ML-r2SCAN with HSE06's shift predicts that NbTiSiOx glass (Nb:Ti:Si = 65:25:10) (remark: a learned potential made the glass; this method failed a lab check) has a predicted band gap energy by the Tauc method of 4.17 eV. ML-r2SCAN with HSE06's shift gives zirconium titanium oxide glass (Zr0.82Ti0.18O2) (remark: a learned potential made the glass; this method failed a lab check) a predicted band gap energy by the Tauc method of 4.44 eV. ML-r2SCAN with HSE06's shift gives B-Zr-Al-Si-O-N glass (cation ratio B:Zr:Al:Si = 65:20:11:4, N/(N+O) = 0.38) (remark: a learned potential made the glass; this method failed a lab check) a predicted band gap energy by the Tauc method of 4.04 eV. ML-r2SCAN with HSE06's shift gives Al-Zr-O-N glass (cation ratio Al:Zr = 60:40, N/(N+O) = 0.44) (remark: a learned potential made the glass; this method failed a lab check) a predicted band gap energy by the Tauc method of 3.63 eV. ML-r2SCAN with HSE06's shift predicts that BTiOx glass (B:Ti = 53:47) (remark: a learned potential made the glass; this method failed a lab check) has a predicted band gap energy by the Tauc method of 4.28 eV. ML-r2SCAN with HSE06's shift predicts that TaTiGeSiOx glass (Ta:Ti:Ge:Si = 59:20:12:9) (remark: a learned potential made the glass; this method failed a lab check) has a predicted band gap energy by the Tauc method of 4.50 eV. ML-r2SCAN with HSE06's shift gives amorphous Ga29Sb71 (remark: a learned potential made the glass; this method failed a lab check) a predicted band gap energy by the Tauc method of 0.41 eV. ML-r2SCAN with HSE06's shift predicts that zirconium hafnium silicon oxide glass (Hf/(Zr+Hf+Si) = 0.28, Si/(Zr+Hf+Si) = 0.05) (remark: a learned potential made the glass; this method failed a lab check) has a predicted band gap energy by the Tauc method of 5.17 eV. ML-r2SCAN with HSE06's shift predicts that Si–Sb–Se glass (32 at.% Si, 14 at.% Sb and 54 at.% Se) (remark: a learned potential made the glass; this method failed a lab check) has a predicted band gap energy by the Tauc method of 1.67 eV. ML-r2SCAN with HSE06's shift gives Si-La-Al-O-N glass (cation ratio Si:La:Al = 38:32:30, N/(N+O) = 0.75) (remark: a learned potential made the glass; this method failed a lab check) a predicted band gap energy by the Tauc method of 3.75 eV. ML-r2SCAN with HSE06's shift predicts that Si-Ge-O-N glass (cation ratio Si:Ge = 85:15, N/(N+O) = 0.09) (remark: a learned potential made the glass; this method failed a lab check) has a predicted band gap energy by the Tauc method of 5.50 eV. ML-r2SCAN with HSE06's shift predicts that Fe–Ge–Sb–S glass (14 at.% Fe, 15 at.% Ge, 47 at.% Sb and 24 at.% S) (remark: a learned potential made the glass; this method failed a lab check) has a predicted band gap energy by the Tauc method of 0.61 eV. ML-r2SCAN with HSE06's shift gives amorphous Hf42Al36Zr22 oxide (remark: a learned potential made the glass; this method failed a lab check) a predicted band gap energy by the Tauc method of 5.44 eV. ML-r2SCAN with HSE06's shift gives amorphous Si44Zr43N13 oxide (remark: a learned potential made the glass; this method failed a lab check) a predicted band gap energy by the Tauc method of 4.98 eV. ML-r2SCAN with HSE06's shift predicts that amorphous In76Mg24 oxynitride with 42% N (remark: a learned potential made the glass; this method failed a lab check) has a predicted band gap energy by the Tauc method of 1.73 eV. ML-r2SCAN with HSE06's shift predicts that amorphous B79Sb21 oxide (remark: a learned potential made the glass; this method failed a lab check) has a predicted band gap energy by the Tauc method of 5.03 eV.